{"formula": "cubic holmium oxide fluoride", "sg": "No. 216", "xc": "ML-DFT-HSE06", "remark": "4f levels left out", "estimated energy gap [eV]": 7.1}
{"formula": "iridium (001) bonded to lithium oxide (110)", "xc": "ML-r2SCAN+rVV10 with HSE06 band edges", "barrier height ΦBn [eV]": 3.8}
{"formula": "monoclinic Co2 Zn3 Zr2(11-2)", "sg": "No. 12", "xc": "ML-DFT-r2SCAN", "surface energy [J/m^2]": 1.7}
{"formula": "tetragonal Ca1 Hf1 O1", "sg": "No. 129", "xc": "ML-DFT-r2SCAN", "formation energy [eV atom⁻¹]": -2.1}
{"formula": "triclinic Ag2 As1 Fr1 Hf1 S9 Tl2", "sg": "No. 2", "xc": "ML-r2SCAN+rVV10", "hole effective mass [m_0]": 1.7}
{"formula": "orthorhombic Al1 Au1 Se2", "sg": "No. 72", "xc": "ML-r2SCAN and r2SCAN+rVV10", "static dielectric constant κ": 8}
{"formula": "amorphous Hf0.7Si0.3O2 on InAs", "xc": "ML-r2SCAN with hybrid band edges", "remark": "a learned potential made the glass; this method failed a lab check", "conduction band offset (insulator minus the semiconductor) [eV]": 3.9}
{"formula": "Ag2InGaS4", "sg": "I-4", "case": "N on S's site", "xc": "ML-DD-RSH-CAM", "remark": "further charges may be stable", "trap level Et − Ev (0/-) [eV]": 1.0}
{"formula": "monoclinic Hf2 Ni2 Si1 Te9", "sg": "No. 10", "xc": "ML-optB88-vdW", "formation energy [eV atom⁻¹]": -0.4}
{"formula": "amorphous N40C23H21Al16 (1.940 g/cm3)", "xc": "ML-r2SCAN+rVV10", "remark": "a learned potential made the glass", "tensile modulus [GPa]": 103}
{"formula": "titanium dioxide (110) (P42/mnm) on top of monoclinic gallium oxide (100)", "xc": "ML-r2SCAN+rVV10 with HSE06 band edges", "valence-band edge of the film above that of the substrate [eV]": -0.1}
{"formula": "MoTi/a-Al2O3", "xc": "ML-DFT-r2SCAN", "remark": "a learned potential made the glass", "ideal work of separation with unrelaxed surfaces [J/m^2]": 3.3}
{"formula": "triclinic As2 Co1 S8 Sr1 Zn1", "sg": "No. 2", "case": "neutral sulfur vacancy (VS), sulfur chemical potential at its upper limit", "xc": "ML-r2SCAN+U", "E_form [eV]": 0.6}
{"formula": "tetragonal Cr8 Ga1 Rh3", "sg": "No. 123", "xc": "ML-DFT-r2SCAN", "shear elastic modulus [GPa]": 91}
{"formula": "amorphous Se56As37Sb7", "xc": "ML-r2SCAN+D3", "remark": "a learned potential made the glass", "estimated gap without tail states [eV]": 1.6}
{"formula": "NpCl5", "sg": "I4/m", "xc": "ML-r2SCAN+rVV10", "remark": "without LO-TO splitting", "ω_max(Γ) [cm-1]": 327}
{"formula": "La3Sn7 on SiGe(001)", "xc": "ML-DFT-r2SCAN", "interfacial energy [J/m^2]": 0.4}
{"formula": "hexagonal Al1 Cu6 Zn1", "sg": "No. 187", "xc": "ML-DFT-r2SCAN", "electrical resistivity at 300 K [μΩ-cm]": 4.5}
{"formula": "tetragonal Bi1 O6 Ta1 Ti1", "sg": "No. 102", "case": "neutral bismuth vacancy (VBi), bismuth chemical potential at its upper limit", "xc": "ML-DFT-r2SCAN", "E_form [eV]": 5.0}
{"formula": "monoclinic N1 Ta4", "sg": "No. 10", "xc": "ML-DFT-r2SCAN", "formation energy [eV atom⁻¹]": -0.6}
{"formula": "Ra2SiTe2Se2", "sg": "P21/m", "case": "at 300 K", "xc": "ML-r2SCAN+rVV10", "isotope-pure lattice thermal conductivity (LTC) [W/mK]": 0.8}
{"formula": "amorphous W37Si32Hf31 oxide", "xc": "ML-r2SCAN with HSE06's shift", "remark": "a learned potential made the glass; this method failed a lab check", "estimated Tauc gap [eV]": 4.3}
{"formula": "orthorhombic Mg1 O1 Ti2", "sg": "No. 65", "case": "neutral magnesium vacancy (VMg), magnesium chemical potential at its upper limit", "xc": "ML-DFT-r2SCAN", "E_form [eV]": 1.9}
{"formula": "monoclinic Ca1 O13 P3 Sb3", "sg": "No. 11", "case": "neutral oxygen vacancy (VO), oxygen chemical potential at its upper limit", "xc": "ML-DFT-r2SCAN", "E_form [eV]": 3.7}